Estimates, from a fitted model

For each compound: ML-estimated linear coefficient of thermal expansion [ppm/K]; ML-estimated incompressibility [gigapascals]; ML-estimated heat of formation [eV/atom]
H4Si = 32.7 3.52 0.03
CrFeCoAu = 12.9 163 0.03
YLiC2O6 = 16.5 81 -2.41
Na3Sn2O6 (R-3) = 16.3 88 -1.96
MgMoS4 (#13) = 13.9 44.8 -0.84
SbOI0.94Br0.06 = 23.2 24.7 -0.93
Gd3Ru8V2 = 8.6 164 -0.24
PrSbO4 = 7.9 140 -2.65
AgAu2Fe8 = 12.3 133 0.10
Ca9Al2Ga5N13 = 9.9 118 -1.05
Ca0.7Sr0.3F2 = 19.6 76 -4.23
BaFe(SiO3)2 = 10.0 84 -2.94
Ag3Na(MoO4)2 = 18.0 65 -1.45
PO2 = 22.8 25.5 -2.17
GaH3 = 27.1 8.8 0.17
YFe2Si10 = 10.0 134 -0.31
Mn0.06Fe1.94N0.721C0.159 = 17.0 181 -0.07
Yb2Ti2S7 = 12.9 75 -1.78
Co0.43Zn0.57O = 11.5 163 -1.57
Ga0.97B0.03 = 18.4 62 -0.04
La0.9Y0.1Pt = 12.7 92 -1.12
NdCrTeO6 = 6.1 145 -2.36
Sr2MgC0.16Si1.84O7 = 10.8 99 -3.31
Nb0.13Au0.87 = 14.7 166 -0.04